ML estimates.

With ML-r²SCAN+rVV10, we obtain for a-Si$_{23.4}$Zr$_{7.6}$Zn$_{3.4}$O$_{65.5}$ (remark: a learned potential made the glass) a formation energy of -3.0 eV/atom.